Within ML-r2SCAN with HSE06's shift, amorphous Si82Mo18 oxide (remark: a learned potential made the glass; this method failed a lab check) is found to have an estimated Eg (Tauc) of 4.67 eV.
Sr₂GeTiO₆ (space group C2/m) was studied in ML-r²SCAN, where its average electron effective mass equals 1.44 mₑ.
Within ML-r²SCAN, crystalline Ti3HfC4 on amorphous ZrO2 with 7 O/nm² between them (remark: a learned potential made the glass; this method failed a lab check) is found to have a metal gate effective work function of 3.70 eV.
B vacancy in GeSiB5 (space group C2) was studied in ML-HSE06 (remark: further charges may be stable), where its charge-state transition level (+1/0) referenced to the VBM equals 1.01 eV.
Within ML-r2SCAN+rVV10, In₄LiSb₃ (space group P-3m1) is found to have a formation enthalpy of -0.20 eV per atom.
Tl₃Sr (space group Pm-3m) was studied in ML-PBEsol, where its shear elastic modulus equals 16.4 GPa.
A C atom occupying a Ga lattice site (C_Ga) in VGaO₄ (space group Cmcm) was studied in ML-HSE06 (remark: further charges may be stable), where its charge-state transition level (+1/0) referenced to the VBM equals 3.42 eV.
Sr3Fe on amorphous HfO2 was studied in ML-r²SCAN (remark: a learned potential made the glass), where its work per unit area to separate the interface without relaxation equals 2.55 J/m².
Ca8In2Sn (space group C2/m) was studied in ML-r²SCAN, where its bulk modulus B0 equals 27.5 GPa.
Cmcm ZrSi2(010) on R3m RbIO3(11-20) was studied in ML-r2SCAN+rVV10 (remark: this method failed a lab check), where its ideal work of separation equals 2.93 J/m².
Within ML-r2SCAN+rVV10 with HSE06 band edges, β-NaFeO2-type LiGaO₂ (010) covered by Rh (001) is found to have an electron barrier height of 1.86 eV.
P-3m1 Ta2C(10-10) on P63mc BeO(11-20) was studied in ML-r2SCAN+rVV10 (remark: this method failed a lab check), where its ideal work of separation equals 1.60 J/m².
AuSc₂Se(112) surface (space group Cmcm) was studied in ML-r²SCAN, where its γ_surf equals 0.88 J/m².
AsI₄(210) surface (space group P-43m) was studied in ML-r2SCAN+rVV10, where its E_vac − EF equals 5.50 eV.
A N atom occupying an O lattice site (NO) in P₂O₅ (space group Pnma) was studied in ML-HSE06 (remark: further charges may be stable), where its charge-state transition level (0/−1) referenced to the VBM equals 2.12 eV.
Within ML-r²SCAN, AuCu₂Zn₁₁Zr₉ (space group C2) is found to have a bulk modulus B0 of 119 GPa.